ML-DFT-r2SCAN predicts that Zr3Sc5TiAg in Pmm2 has a plasma frequency ω$_{p}$ of 2.04 eV.
ML-r²SCAN+rVV10 predicts that Ba$_{9}$Bi$_{2}$Te$_{6}$ in Cmcm, no. 63 has an electron effective mass m* of 0.45 m_0.
ML-r²SCAN+rVV10 predicts that HgGa$_{2}$Se$_{4}$ in R3, no. 146 has an elastic shear modulus of 19.8 GPa.
ML-r²SCAN and HSE06 gives Na2Li2Ac2Eu2Nb2O13 in Imm2 a high-frequency dielectric constant ε$_{∞}$ of 3.88.
ML-DFT-r2SCAN predicts that a solid solution of gallium in platinum at a temperature of 550 K has a free energy of grain boundary segregation of -0.11 eV.
ML-DFT-r2SCAN predicts that Tb$_{2}$PtLa$_{6}$Si$_{4}$ in R$\bar{3}$m, no. 166 has a bulk resistivity at room temperature of 155 μΩ·cm.
ML-DFT-r2SCAN predicts that W$_{82}$Cu$_{11}$Hf$_{7}$ metallic glass (at.%) (remark: a learned potential made the glass; the modulus is about 15% above a fully relaxed glass's) has a tensile modulus of 195 GPa.
ML-DFT-r2SCAN predicts that a (10$\bar{1}$4)-oriented CaMgTe$_{2}$ surface in R$\bar{3}$m, no. 166 has a valence band maximum below the vacuum level of 4.96 eV.
ML-r²SCAN with HSE06 band edges predicts that VRh3 on CdZnTe2(001) (remark: this method failed a lab check) has a Φ$_{Bn}$ of 0.92 eV.
ML-DFT-r2SCAN predicts that TiWAl$_{2}$ in I4/mmm, no. 139 has a ΔE$_{f}$ of -0.24 eV/atom.
ML-DFT-HSE06 predicts that Ba$_{2}$Ni$_{2}$O$_{5}$ in I4$_{1}$/amd, no. 141 has a high-frequency dielectric constant ε$_{∞}$ of 4.64.
ML-HSE06 + spin-orbit coupling predicts that the In$_{0.1875}$Ga$_{0.8125}$As$_{0.625}$Sb$_{0.375}$/Cd$_{0.6875}$Mg$_{0.3125}$S$_{0.1875}$Se$_{0.8125}$ heterojunction grown on Zn$_{0.5}$Cd$_{0.5}$Se(001) (remark: this method failed a lab check) has a barrier height for electrons going from In$_{0.1875}$Ga$_{0.8125}$As$_{0.625}$Sb$_{0.375}$ to Cd$_{0.6875}$Mg$_{0.3125}$S$_{0.1875}$Se$_{0.8125}$ of -0.06 eV.